{"formula": "a-La2O3-Ta2O5-SiO2-Al2O3 (30.5 mol% SiO2, 15.3 mol% Ta2O5 and 12.7 mol% Al2O3, balance La2O3)", "xc": "an ML model of a learned potential", "density [g/cm³]": 5.66}
{"formula": "a-SiO2-Sc2O3-Al2O3-Y2O3 (26.3 mol% Sc2O3, 11.7 mol% Al2O3 and 8 mol% Y2O3, balance SiO2)", "xc": "an ML model of a learned potential", "density [g/cm³]": 3.25}
{"formula": "amorphous Ge30Sb5S18Se47", "xc": "an ML model of a learned potential", "density [g/cm³]": 3.93}
{"formula": "a-As21Ga32Se47", "xc": "an ML model of a learned potential", "density [g/cm³]": 4.55}